Estimates, from a fitted model

Table. ML-estimated fundamental band gap [eV].
SnCs₅As₃ is 0.85
Sm₂Ge₂Se₇ is 1.54
LaCuSiO₄ is 3.45
PrSBr is 3.11
Ga₂Sn₀.₉₉GePb₀.₀₁S₆ is 2.11
KIn0.6Ga0.4Se2 is 2.54
Sr₃Te₃BrO₈ is 3.69
Cd₀.₃Ca₀.₇F₂ (Fm3̄m, #225) is 8.59
SrInAlS4 is 3.59
Cu2SbTe4Tl is 0.38
Ag₃TeCl is 0.93
Na₄FeSi₂S₆ is 2.24
Rb₀.₂Cs₀.₈Cl is 7.92
Ge0.5Ca0.5Se is 1.37
CdGaYbTe₄ is 1.05
Lu₀.₄₃Er₀.₅₇VO₄ is 3.65